Estimated by a model fitted to DFT

formula  functional  remark  work of separation [J/m²]
LaSb (100) deposited on cubic TaN (100)  ML-r2SCAN+rVV10  -  1.3
Co2MnGa (110) deposited on ScAl3 (110)  ML-r2SCAN+rVV10  -  3.7
Li (100) deposited on Nb2B3 (010)  ML-r2SCAN+rVV10  -  2.1
Au (111) deposited on BAs (111)B  ML-r2SCAN+rVV10  this method failed a lab check: work of separation  2.1
Fm-3m PbF2(111) on Immm Sr2PdO3(001)  ML-r2SCAN+rVV10  -  0.7
Li3Sb (110) deposited on KO (010)  ML-r2SCAN+rVV10  -  0.5
BeO (10-10) deposited on KMgF3 (100)  ML-r2SCAN+rVV10  -  0.9
TaC (100) deposited on Ga4GeO8 (001)  ML-r2SCAN+rVV10  this method failed a lab check: work of separation  1.5
Fm-3m PbSe(100) on C2/c Li3TaO4(001)  ML-r2SCAN+rVV10  -  0.6
Fm-3m Au(111) on Pnma SrTa2O6(100)  ML-r2SCAN+rVV10  this method failed a lab check: work of separation  0.6
Fm-3m HfC(100) on Cmc21 Cs2S3(110)  ML-r2SCAN+rVV10  this method failed a lab check: work of separation  0.4
ZrTe (10-11) deposited on Bi (0001)  ML-r2SCAN+rVV10  -  1.1
W2C (101) deposited on MgAl2Se4 (0001)  ML-r2SCAN+rVV10  this method failed a lab check: work of separation  1
LuNbO4 (010) deposited on LiI (111)  ML-r2SCAN+rVV10  -  0.5
KO (111) deposited on ZnPtF6 (01-12)  ML-r2SCAN+rVV10  -  1.1
WSi2 (110) deposited on Zr (10-11)  ML-r2SCAN+rVV10  -  4.1